# Properties predicted by machine learning for real and hypothetical materials (not first-principles results)

Calculations on KRbNp2Te6 (Fm-3m) with ML-r²SCAN+rVV10 yield a B_0 of 33.5 GPa.
Calculations on Sr(111) on Nb2O5(100) (B-type pentoxide structure) with ML-r²SCAN+rVV10 with HSE06 band edges yield a Schottky barrier height for electrons of 0.29 eV.